Surrogate-model predictions

{"compound": "baddeleyite-type HfO2", "system": "complex of a sodium interstitial and magnesium on the hafnium site", "method": "estimated HSE06", "remark": "shallow levels aren't counted", "(+1/-1) transition level above the valence band [eV]": 0.99}
{"compound": "alpha-quartz SiO2", "system": "complex of a sodium interstitial and a hydrogen interstitial", "method": "surrogate HSE06", "remark": "shallow levels aren't counted", "(+2/0) transition level above the valence band [eV]": 3.68}